Surrogate-model predictions

surrogate HSE06 run on wurtzite GaN, complex of a germanium atom occupying a gallium site and an O_i interstitial (remark: shallow levels aren't counted) finished: +1/-1 level, VBM-referenced = 2.19 eV